Surrogate-model predictions for materials that may not exist (not first-principles results).

Calculations on HfPtCu2 (space group P4/mmm, No. 123) with ML-r²SCAN (remark: probably metallic, and in good metals electrons carry most of the heat) yield a minimum phonon thermal conductivity of 0.77 W/mK.